Surrogate-model predictions

NiSi(111) deposited on VH$_{2}$(110)
functional: surrogate r²SCAN+rVV10
work of separation W$_{sep}$: 2.89 J/m2

NaHF$_{2}$(11$\bar{2}$0) deposited on AgInSe$_{2}$(101)
functional: surrogate r²SCAN+rVV10
work of separation W$_{sep}$: 0.51 J/m2

Ag(001) deposited on B-terminated TaB$_{2}$(0001)
functional: surrogate r²SCAN+rVV10
remark: this method has passed no lab check, and failed one on pairs that react
work of separation W$_{sep}$: 2.23 J/m2

ZnFe$_{2}$O$_{4}$(100) deposited on AgGaSe$_{2}$(101)
functional: surrogate r²SCAN+rVV10
work of separation W$_{sep}$: 1.05 J/m2

HfTe$_{2}$(0001) deposited on InBi(001)
functional: surrogate r²SCAN+rVV10
work of separation W$_{sep}$: 0.29 J/m2

Co$_{3}$O$_{4}$(110) deposited on InS(100)
functional: surrogate r²SCAN+rVV10
work of separation W$_{sep}$: 0.97 J/m2

W$_{5}$Si$_{3}$(110) deposited on Mg$_{2}$Sn(111)
functional: surrogate r²SCAN+rVV10
remark: this method failed a lab check: work of separation
work of separation W$_{sep}$: 1.82 J/m2

Zn(0001) deposited on tetragonal zirconia-type ZrO$_{2}$(101)
functional: surrogate r²SCAN+rVV10
remark: this method failed a lab check: a work of adhesion's change between two substrates
work of separation W$_{sep}$: 0.5 J/m2

V$_{3}$B$_{4}$(001) deposited on ZnCl$_{2}$(010)
functional: surrogate r²SCAN+rVV10
remark: this method failed a lab check: work of separation
work of separation W$_{sep}$: 1.71 J/m2

Im-3m W(110) on I-42d ZnCN2(110)
functional: surrogate r²SCAN+rVV10
remark: this method failed a lab check: work of separation
work of separation W$_{sep}$: 1.47 J/m2

HfRu(100) deposited on Th(111)
functional: surrogate r²SCAN+rVV10
work of separation W$_{sep}$: 5.12 J/m2

Fm-3m Au(111) on Pm-3m NdZn(111)
functional: surrogate r²SCAN+rVV10
work of separation W$_{sep}$: 2.99 J/m2